formula & symmetry & case & functional & remark & result \\
\hline
RuAl on Si(110), with segregated Cl & - & - & ML-r²SCAN with HSE06 band edges & this method failed a lab check & electron Schottky barrier 0.6 eV \\
Ge₄S₅ & C2/m & - & ML-r2SCAN & - & shear modulus 17 GPa \\
Lu₅Si₃/Ge(110) Schottky contact & - & - & ML-r²SCAN with HSE06 band edges & this method failed a lab check & electron Schottky barrier 0.5 eV \\
HfMo₂O₈ & C2/c & Hf–Mo antisite pair, charge: 0 & ML-r2SCAN & - & formation energy of a pair of neighbouring anti-site defects 3.0 eV \\
LaNbGe₃ & P6₃/mmc & - & ML-r2SCAN & - & intrinsic resistivity at 300 K 57 μΩ-cm \\
Ag₂MgTiSe₄ & I4̄ & - & ML-r2SCAN & without LO-TO splitting & maximum zone-center phonon frequency (no LO-TO splitting) 329 cm⁻¹ \\
Nb₃Ca gate electrode on amorphous HfO₂ & - & - & ML-r2SCAN & a learned potential made the glass & work of separation W_sep without relaxation 2.7 J/m^2 \\
Zn3PtO5 & P-1 & (110) surface, from the bulk band edges & ML-r2SCAN & - & ionization potential 5.8 eV \\